Estimated by a model fitted to DFT

## HfO2 [Pca21], Ag on Hf's site next to Ti on Hf's site
ML-predicted HSE06 results
remark: shallow levels aren't counted
(-3/-4) charge transition level above the VBM: 4.36 eV

## α-Al2O3 [R-3c], Sr-for-Al substitution adjacent to H at an interstitial site
ML-estimated HSE06 results
remark: shallow levels aren't counted
(+1/0) charge transition level above the VBM: 0.82 eV

## HfZrO4 [Pc], Na on Zr's site next to W on Hf's site, an ordered alloy
estimated HSE06 results
remark: shallow levels aren't counted
(+2/+1) charge transition level above the VBM: 0.59 eV

## α-quartz GeO2, Al-for-Ge substitution adjacent to a Sc-for-Ge substitution
ML-predicted HSE06 results
remark: shallow levels aren't counted
(+1/0) charge transition level above the VBM: 1.16 eV

## alpha-quartz SiO2, As-for-Si substitution adjacent to a Sb-for-Si substitution
estimated HSE06 results
remark: shallow levels aren't counted
(0/-2) charge transition level above the VBM: 5.68 eV

## β-Si3N4 [P63/m], Mn-for-Si substitution adjacent to a Si vacancy
surrogate HSE06 results
remark: shallow levels aren't counted
(-4/-6) charge transition level above the VBM: 4.45 eV

## cubic BAs, As-on-B antisite adjacent to a Sn-for-B substitution
ML-estimated HSE06 results
remark: shallow levels aren't counted
(+3/+2) charge transition level above the VBM: 0.34 eV

## cubic InP [F-43m], Ga-for-P substitution adjacent to a Ta-for-In substitution
ML-predicted HSE06 results
remark: shallow levels aren't counted
(+1/0) charge transition level above the VBM: 0.51 eV